Surrogate-model predictions

Compound; Case; Theory; Binding energy of the -3 complex [eV]
monoclinic HfO2; interstitial Ni atom and Lu substituting for Hf side by side; ML-predicted HSE06; -0.11